Machine-learning estimates for real and hypothetical materials:

Compound, Space group, Functional, Daylight through a 10 nm film [%]
La3IrAg2, Cmmm, ML-DFT-r2SCAN, 29.0
Zn3Ta3B, Fd-3m, ML-DFT-r2SCAN, 24.4
Sn3CuTi2, R-3m, ML-DFT-r2SCAN, 22.5
Al2CuSr2, Immm, ML-DFT-r2SCAN, 33.0
CsLaAl3Ge2Ir4, P4/mmm, ML-DFT-r2SCAN, 32.3
Nb2Al3InGa4Pd4, I-4m2, ML-DFT-r2SCAN, 21.3
Ga2Ag2Sn, P4/mbm, ML-DFT-r2SCAN, 14.6
Ba3ZnAl2, Cmmm, ML-DFT-r2SCAN, 31.6
Pd2Zn3Mg9Y6O6, I4_1md, ML-DFT-r2SCAN, 38.2
Y4TeS2, R-3m, ML-r2SCAN+rVV10, 48.7
Ir3Co3Zn6Mg4Ca, P4mm, ML-DFT-r2SCAN, 23.8
YGeZr, P-62m, ML-DFT-r2SCAN, 28.7